BeGeO3 (space group Cmcm), Ge on Be's site, in the growth that favours it most
functional: ML-r²SCAN with HSE06 band edges
remark: further charges may be stable
formation energy with the Fermi level at midgap: 1.3 eV

amorphous Si37Al26Co23Ti14 oxide
functional: ML-r²SCAN+rVV10
remark: a learned potential made the glass
formation energy per atom (E_form): -2.8 eV atom⁻¹

GaAs0.0625Sb0.9375/In0.9375Ga0.0625P on In0.9625Ga0.0375P(001)
functional: ML-HSE06+SOC
remark: this method failed a lab check
valence band offset Ev(GaAs0.0625Sb0.9375) − Ev(In0.9375Ga0.0625P): 1.2 eV

Cs8AuIn8Ga3 (space group R-3c, no. 167), temperature: 300
functional: ML-DFT-r2SCAN
mean κ_lat at 300 K with no phonon–isotope scattering (r2SCAN phonon BTE): 0.24 W m⁻¹ K⁻¹